Estimates from a network trained on simulations for real and hypothetical materials (not first-principles results):

We ran ML-r²SCAN+rVV10 shifted to the HSE06 gap on KScIn2Cl6 in P-1 and found that its direct absorption onset at α = 10 μm⁻¹ is 4.13 eV.

We ran ML-r2SCAN on TiCoCuPd in F-43m and found that its ε″ (interband, 0.5 eV) is 56.